According to ML-r2SCAN meta-GGA, orthorhombic SrWO$_{4}$ (No. 63) has an estimated E$_{g}$ of 3.16 eV.
According to ML-r2SCAN+rVV10, trigonal LiScP$_{2}$S$_{6}$ (No. 163) has an estimated E$_{g}$ of 2.52 eV.
At the ML-r2SCAN meta-GGA level, hexagonal Er$_{2}$Pd$_{12}$P$_{7}$ (No. 174) (remark: 4f levels left out) shows an estimated E$_{g}$ of 0.00 eV.
According to ML-r2SCAN meta-GGA, trigonal Li$_{2}$AcAlO$_{4}$ (No. 152) has an estimated E$_{g}$ of 4.88 eV.
According to ML-r2SCAN meta-GGA, monoclinic YScZn$_{4}$ (No. 6) has an estimated E$_{g}$ of 0.00 eV.
According to ML-r2SCAN+rVV10, tetragonal Sr$_{4}$Mg$_{5}$Al$_{2}$Zn$_{4}$Ga$_{4}$ (No. 123) has an estimated E$_{g}$ of 0.00 eV.
At the ML-r2SCAN meta-GGA level, monoclinic Th$_{8}$Cu$_{2}$GeO$_{4}$ (No. 13) shows an estimated E$_{g}$ of 0.00 eV.
According to ML-r2SCAN meta-GGA, Na2BaTaAs3 (Pnma) has an estimated E$_{g}$ of 1.08 eV.
At the ML-r2SCAN meta-GGA level, Sc16GaCo8Pd3 (Pmc21) shows an estimated E$_{g}$ of 0.00 eV.
At the ML-r2SCAN meta-GGA level, MnCu3 (I4/mmm) shows an estimated E$_{g}$ of 0.00 eV.
At the ML-r2SCAN meta-GGA level, rhombohedral WGeP (No. 160) shows an estimated E$_{g}$ of 0.00 eV.
According to ML-r2SCAN meta-GGA, tetragonal Ta$_{2}$Ti$_{2}$CuReMo (No. 129) has an estimated E$_{g}$ of 0.00 eV.